Machine-learning estimates, not calculations

## α-quartz SiO2 (No. 154), P_O–P_Si center
ML-predicted HSE results
remark: shallow levels aren't counted
transition level (0/−2) above Ev: 6.93 eV

## ferroelectric orthorhombic HfO2, Al_Hf–Lu_Hf center
ML-HSE results
remark: shallow levels aren't counted
transition level (0/−2) above Ev: 1.44 eV

## rock-salt MgO, Li_Mg–Zr_Mg center
estimated HSE results
remark: shallow levels aren't counted
acceptor level (0/−1) above Ev: 5.99 eV

## α-SnO (P4/nmm), Ge on Sn's site next to Si on O's site
ML-HSE results
remark: shallow levels aren't counted
transition level (+4/0) above Ev: 0.33 eV

## monoclinic ordered Hf0.5Zr0.5O2 (No. 7), Ga_Zr–Ta_Hf center, modeled as an ordered alloy
surrogate HSE results
remark: shallow levels aren't counted
double acceptor level (−1/−2) above Ev: 5.14 eV

## bixbyite In2O3 (Ia-3), Sn on In's site next to interstitial N
surrogate HSE results
remark: shallow levels aren't counted
double donor level (+2/+1) above Ev: 1.63 eV

## monoclinic ZrO2 (No. 14), C_O–W_Zr center
surrogate HSE results
remark: shallow levels aren't counted
transition level (+6/+4) above Ev: 2.24 eV

## monoclinic InGaZnO4 (No. 10), Be_Zn–N_O center, modeled as an ordered alloy
ML-estimated HSE results
remark: shallow levels aren't counted
transition level (+2/0) above Ev: 1.23 eV

## 4H-SiC (P63mc), As on Si's site next to interstitial Cu
ML-HSE results
remark: shallow levels aren't counted
double donor level (+2/+1) above Ev: 2.11 eV

## A-type La2O3, Be_La–Si_La center
ML-predicted HSE results
remark: shallow levels aren't counted
transition level (−3/−4) above Ev: 5.09 eV

## cubic C (No. 227), F_C–N_C center
surrogate HSE results
remark: shallow levels aren't counted
double acceptor level (−1/−2) above Ev: 4.84 eV

## β-Ga2O3 (C2/m), interstitial C next to interstitial Cl
surrogate HSE results
remark: shallow levels aren't counted
triple donor level (+3/+2) above Ev: 1.92 eV

## rutile SnO2 (No. 136), N_O–Sc_Sn center
surrogate HSE results
remark: shallow levels aren't counted
transition level (+4/+3) above Ev: 0.99 eV

## hexagonal BN, Co_i–Cu_i center
ML-HSE results
remark: shallow levels aren't counted
double donor level (+2/+1) above Ev: 2.69 eV

## β-Si3N4, Ba_Si–Y_Si center
surrogate HSE results
remark: shallow levels aren't counted
triple acceptor level (−2/−3) above Ev: 3.12 eV

## corundum (Al2O3), Ge_Al–C_i center
surrogate HSE results
remark: shallow levels aren't counted
donor level (+1/0) above Ev: 4.45 eV